Estimates from a network trained on simulations for real and hypothetical materials (not simulated directly).

[ML-r2SCAN with hybrid band edges] amorphous Ta0.6Sc0.4O2.1 on Ge (remark: a learned potential made the glass; this method failed a lab check): conduction band discontinuity (barrier for electrons) = 2.07 eV
[ML-r2SCAN with hybrid band edges] 4H-SiC–a-Zn0.9Ru0.1O1.05 interface (remark: a learned potential made the glass; this method failed a lab check): conduction band discontinuity (barrier for electrons) = -1.61 eV